Estimated by a model fitted to DFT

estimated r2SCAN+rVV10 run on Nb(110) [Im-3m]/Ga2AsP(112) [P-4m2] [zincblende (110)] (remark: this method failed a lab check: work of separation) finished: separation work = 2.64 J/m²
estimated r2SCAN+rVV10 run on TaP(001) [I41md]/YSi(010) [Cmcm] finished: separation work = 2.83 J/m²
estimated r2SCAN+rVV10 run on YbPd(110) [Pm-3m]/CuAl2(101) [I4/mcm] finished: separation work = 2.47 J/m²
estimated r2SCAN+rVV10 run on Cmcm ZrGe2(010) on Fm-3m TbAs(100) finished: separation work = 1.66 J/m²